Machine-learning estimates, not calculations

surrogate r2SCAN+rVV10 gives cubic HoAs(100)/cubic Sc$_3$InN(100) a work of separation of 1.61 J/m².
surrogate r2SCAN+rVV10 predicts that orthorhombic Ti$_3$B$_4$(001)/hexagonal GaN(10$\bar{1}$0) (remark: this method failed a lab check: work of separation) has a work of separation of 2.56 J/m².
surrogate r2SCAN+rVV10 predicts that R-3 BaSnF6(10-10) on Pbcm TlF(100) has a work of separation of 0.21 J/m².
surrogate r2SCAN+rVV10 gives orthorhombic Sc$_2$Te$_3$(001)/orthorhombic PbZrO$_3$(100) a work of separation of 0.66 J/m².
surrogate r2SCAN+rVV10 predicts that C2/m CuAl(11-2) on Fm-3m TbTe(100) has a work of separation of 1.26 J/m².
surrogate r2SCAN+rVV10 predicts that Fm-3m La(111) on P42/mnm IrO2(110) has a work of separation of 5.25 J/m².
surrogate r2SCAN+rVV10 gives tetragonal Hf$_3$Ge$_2$(100)/tetragonal CaZnF$_4$(001) (remark: this method failed a lab check: work of separation) a work of separation of 1.91 J/m².
surrogate r2SCAN+rVV10 predicts that cubic TbHg(100)/cubic PrHg(100) has a work of separation of 2.89 J/m².
surrogate r2SCAN+rVV10 predicts that orthorhombic V$_2$B$_3$(111)/orthorhombic LaRh(010) has a work of separation of 2.38 J/m².
surrogate r2SCAN+rVV10 predicts that cubic Pt(100)/tetragonal Nb$_5$Se$_4$(100) has a work of separation of 2.41 J/m².
surrogate r2SCAN+rVV10 predicts that cubic BaNbO$_3$(110)/monoclinic Nb$_6$C$_5$(021) has a work of separation of 1.74 J/m².
surrogate r2SCAN+rVV10 predicts that the Pd(001)/Zr-terminated CaZrO$_3$(010) (orthorhombic perovskite structure) interface (remark: this method failed a lab check: a work of adhesion's change between two substrates) has a work of separation of 1.57 J/m².
surrogate r2SCAN+rVV10 gives tetragonal V$_8$N(100)/cubic LiI(100) (remark: this method failed a lab check: work of separation) a work of separation of 1.03 J/m².
surrogate r2SCAN+rVV10 predicts that orthorhombic MoGe$_2$(001)/cubic Xe(100) (remark: this method failed a lab check: work of separation) has a work of separation of 0.23 J/m².
surrogate r2SCAN+rVV10 predicts that orthorhombic FeAl$_6$(001)/monoclinic ZnV$_2$O$_6$(201) (remark: this method failed a lab check: work of separation) has a work of separation of 2.66 J/m².
surrogate r2SCAN+rVV10 predicts that monoclinic NbTe$_2$(20$\bar{1}$)/hexagonal Hf$_5$Si$_3$(10$\bar{1}$1) has a work of separation of 1.67 J/m².